Estimated by a model fitted to DFT

crystal; functional; remark; work of separation [J/m^2]
Nb(110) on AgCuS(110); ML-predicted r2SCAN+rVV10; this method failed a lab check: work of separation; 2.93
Pm(0001) on CaCrO4(100); ML-predicted r2SCAN+rVV10; this method failed a lab check: work of separation; 2.86
WN(10-10) on PtF4(100); ML-predicted r2SCAN+rVV10; this method failed a lab check: work of separation; 1.29
MoSi2(101) on IrSi(101); ML-predicted r2SCAN+rVV10; -; 4.61
CrBr3(0001) on CdF2(111); ML-predicted r2SCAN+rVV10; -; 0.29
ThGe(100) on BeO(10-10); ML-predicted r2SCAN+rVV10; this method failed a lab check: work of separation; 1.33
P6/mmm LaZn5(0001) on Fm-3m Rb2O(110); ML-predicted r2SCAN+rVV10; this method failed a lab check: work of separation; 1.21
Pt(111) on Y2SiO5(−111) (X2 oxyorthosilicate structure); ML-predicted r2SCAN+rVV10; this method failed a lab check: a work of adhesion's change between two substrates; 1.23
film of AgMg(110) on B-terminated MgB2(10−14); ML-predicted r2SCAN+rVV10; this method has passed no lab check, and failed one on pairs that react; 1.75
ZrTe3(001) on KNiF3(100); ML-predicted r2SCAN+rVV10; this method failed a lab check: work of separation; 0.45
Mo2N(001) on NbGe2(0001); ML-predicted r2SCAN+rVV10; -; 3.47
P4/nmm LaSF(101) on P213 ZrOS(100); ML-predicted r2SCAN+rVV10; -; 1.49
Cmcm Nb2B3(010) on Im-3m V(100); ML-predicted r2SCAN+rVV10; -; 4.35
TaSe3(001) on TaSb2(001); ML-predicted r2SCAN+rVV10; -; 1.91
Mo(100) on GeS(100); ML-predicted r2SCAN+rVV10; this method failed a lab check: work of separation; 2.74
Ni2Ge(101) on hexagonal BN(0001); ML-predicted r2SCAN+rVV10; this method failed a lab check: work of separation; 0.36
WC(10-10) on TiO2(100) [P42/mnm]; ML-predicted r2SCAN+rVV10; this method failed a lab check: work of separation; 0.77
SrBi2Ta2O9(100) on ThOSe(001); ML-predicted r2SCAN+rVV10; -; 0.91
MgPd(111) on ZnGa2O4(111); ML-predicted r2SCAN+rVV10; this method failed a lab check: work of separation; 3.02
TaIr3(111) on In(110); ML-predicted r2SCAN+rVV10; -; 2.93
MoN(11-20) on Hf2Te(100); ML-predicted r2SCAN+rVV10; -; 2.65
Pm-3m ScF3(100) on Fd-3m MgAl2O4(100); ML-predicted r2SCAN+rVV10; -; 2.56
4H SiC(11-20) on AlInN2(010) [wurtzite (10-10)]; ML-predicted r2SCAN+rVV10; -; 2.68
Na(100) on SrSi6N8(100); ML-predicted r2SCAN+rVV10; this method failed a lab check: work of separation; 1.46
Fddd RuAl2(001) on Immm Sr2PdO3(001); ML-predicted r2SCAN+rVV10; -; 0.95
In2Se3(10-10) on K2S3(100); ML-predicted r2SCAN+rVV10; -; 0.46
Fm-3m Ir2P(100) on Fm-3m Ag(100); ML-predicted r2SCAN+rVV10; -; 3.07
Cu3Sn(100) on Cs2O(0001); ML-predicted r2SCAN+rVV10; this method failed a lab check: work of separation; 0.5
AgCl(100) on AlNbO4(001); ML-predicted r2SCAN+rVV10; -; 0.54
P63/m Nb3S4(10-10) on Pnma YScO3(100); ML-predicted r2SCAN+rVV10; this method failed a lab check: work of separation; 1.48
YB4(001) on Nb3Se4(10-10); ML-predicted r2SCAN+rVV10; -; 2.07
Mo5Si3(101) on Rb2S(111); ML-predicted r2SCAN+rVV10; this method failed a lab check: work of separation; 0.99